A fitted model's guesses:

With an ML model of a learned potential, we obtain for amorphous Mg61Se39 oxynitride with 20% N a ρ_mass of 3.57 g/cm³. With ML-r²SCAN, we obtain for an amorphous SiO2/HfO2 stack with an oxide layer whose cations are 50% cerium and 50% ytterbium (remark: a learned potential made the glass; this method failed a lab check; the HfO2 is largely crystalline) a Vth change of -0.345 V.